# A fitted model's guesses for known or invented materials

* WO3(0 1 3) surface (No. 2), from the bulk band edges: ML-r2SCAN+U E_vac − E_VBM 8.62 eV
* Cs2MoO3 (C2/m), (20-1) surface, from the bulk band edges: ML-r2SCAN E_vac − E_VBM 2.07 eV
* Co2CdGeSe2S2 (C2), (100) surface, from the bulk band edges: ML-r2SCAN E_vac − E_VBM 5.26 eV
* Ba2ScAlSe5(1 0 0) surface (No. 36), from the bulk band edges: ML-r2SCAN+rVV10 E_vac − E_VBM 4.94 eV
* MgSc2Se4(0 1 0) surface (No. 14), from the bulk band edges: ML-HSE06 E_vac − E_VBM 6.08 eV
* Cr2Co2CuNi4O11(0 1 0) surface (No. 60), from the bulk band edges: ML-r2SCAN+U E_vac − E_VBM 5.26 eV
* Tl(NH3)2Br(1 1 -3) surface (No. 15), from the bulk band edges: ML-r2SCAN E_vac − E_VBM 5.85 eV
* MgGeAsP(0 1 2) surface (No. 24), from the bulk band edges: ML-r2SCAN E_vac − E_VBM 5.25 eV